# Properties predicted by machine learning for possibly hypothetical materials (not simulated directly)

Within ML-r2SCAN, PtAg4Ga4In5NbO5 in P-62m, No. 189 is found to have a reflectance (450 nm) of 53.8 %. Pt4CuZn5Mg5 in C2, No. 5 was studied in ML-r2SCAN, where its reflectance (450 nm) equals 58.8 %. Within ML-r²SCAN+rVV10, In2PtBi2 in Ibam is found to have a reflectance (450 nm) of 63.0 %. Ba2Mg4SnGe3 in P-4m2 was studied in ML-r2SCAN, where its reflectance (450 nm) equals 51.4 %. Within ML-r2SCAN, Ga2CuBa in R-3m, No. 166 is found to have a reflectance (450 nm) of 39.0 %. Pd5RhHf2 in Pbam, No. 55 was studied in ML-r2SCAN, where its reflectance (450 nm) equals 61.0 %. Within ML-r2SCAN, Al6Mn4Ca in I-42m, No. 121 is found to have a reflectance (450 nm) of 51.9 %. Within ML-r2SCAN, GaNb2Ir2NiZr3 in Amm2, No. 38 is found to have a reflectance (450 nm) of 52.7 %.